Surrogate-model predictions

| Crystal | Space group | Case | Functional | Activation energy for migration [eV] |
|---|---|---|---|---|
| Si | Fd-3m | Nb migration by the vacancy mechanism, diamond-cubic, on Si's site, paired with a vacancy of Si, charge -1 | ML-predicted r2SCAN | 2.11 |